Output of a DFT surrogate for real and hypothetical materials (not calculations).

AgBiF₄ (space group P4/mmm)
functional: ML-r2SCAN shifted to the HSE06 gap
onset of direct absorption at 1 per μm: 4.8 eV

ZnHgAs₄S₁₂ (space group Cm)
functional: ML-r2SCAN shifted to the HSE06 gap
onset of direct absorption at 1 per μm: 2.6 eV

C₁₅H₉FO (space group P2₁)
functional: ML-r2SCAN+rVV10 shifted to the HSE06 gap
onset of direct absorption at 1 per μm: 3.2 eV

LaNdGeO₅ (space group C2/c)
functional: ML-r2SCAN shifted to the HSE06 gap
onset of direct absorption at 1 per μm: 5.7 eV